Estimated by a model fitted to DFT

| Compound | Theory | Remark | Ideal work of separation (W_sep) [J m-2] |
|---|---|---|---|
| Li₂Te(111) [Fm3̄m] covered by RbTbSe₂(101̄1) [R3̄m] | ML-predicted r2SCAN+rVV10 | - | 0.4 |
| Pm-3m YPt3(110) on Pa-3 RuSe2(100) | ML-predicted r2SCAN+rVV10 | this method failed a lab check: work of separation | 2.41 |